Estimated by a model fitted to DFT

Formula  Space group  System  Method  Result
HfO2  Pca21  N at an O site paired with interstitial Cu  ML-estimated HSE06  binding energy for E_F pinned at the conduction band's bottom 0.06 eV
4H-SiC  -  Sn at a C site paired with the Si vacancy  ML-HSE06  neutral-state association energy 4.47 eV
diamond cubic Si  -  one N atom in an interstitial position immediately neighbouring Ga on the Si sublattice  estimated HSE06  binding energy (positive if they attract) (Fermi level at the valence band's top) 0.93 eV